| Formula | Space group | System | Theory | Remark | Result |
|---|---|---|---|---|---|
| CaAg4Zn2 | C2/m | - | ML-r2SCAN meta-GGA | - | shear elastic modulus 21.4 GPa |
| Mn5Sc2N8 | Cmcm | - | ML-r2SCAN meta-GGA | - | shear elastic modulus 106 GPa |
| Bi (0001)/B-terminated MoB2 (0001) (rhombohedral MoB2 structure) interface | - | - | ML-r²SCAN+rVV10 | this method failed a lab check | work of separation (WoS) 0.91 J/m^2 |
| Ca2Al6ZnO12 | Imma | - | ML-PBEsol+U | without LO-TO splitting | ω_max(Γ) 874 cm⁻¹ |
| SnB5O7F3 | Cmc21 | - | ML-r2SCAN meta-GGA | - | ε(0) 8.5 |
| Cr3GaC | Cmcm | - | ML-r2SCAN meta-GGA | without LO-TO splitting | ω_max(Γ) 685 cm⁻¹ |
| NiPt2 | I4/mmm | - | ML-r2SCAN meta-GGA | - | bulk resistivity at room temperature 4.51 μΩ cm |
| lithiotantite (LiTa3O8) | - | - | ML-DFT (PBEsol) | - | bulk elastic modulus 118 GPa |
| GeAsSbSe glass (atomic ratio Ge:As:Sb:Se = 14:20:30:36) | - | - | an ML model of a learned potential | - | volumetric mass density 5.08 g/cm^3 |
| hexagonal WSe2 (0001) on an orthorhombic AlInN2 (010) [wurtzite (10-10)] substrate, lattice match 4 | - | - | ML-r²SCAN+rVV10 | this method failed a lab check | work of interfacial separation 0.50 J/m^2 |
| CdZn7O8 | P3m1 | Cd migration by the interstitial mechanism, charge: 2, path: the easiest | ML-HSE06 on a learned potential's paths | - | migration barrier 0.40 eV |
| K2ZnV2O7 | P-421m | - | ML-r²SCAN+rVV10 | - | hole eff. mass 5.5 m_0 |
| RhZn2Al6 | P-62m | (11-21)-oriented surface | ML-r2SCAN meta-GGA | - | WF 4.29 eV |
| ScNiRhIr | Pmmm | - | ML-r2SCAN meta-GGA | - | predicted E_gap 0.00 eV |
| Pr6C2O | Pnnm | (213)-oriented surface | ML-r2SCAN meta-GGA | - | E_surf 0.83 J/m^2 |
| FeIr3Al2 | Cmmm | neutral missing iridium atom (V_Ir), Ir-rich | ML-r2SCAN meta-GGA | - | formation energy E_f 1.34 eV |